Machine-learning estimates for known or invented materials

[ML-r2SCAN+rVV10] SiGe(110) on CaO(100) (remark: this method failed a lab check): work of separation = 0.75 J/m²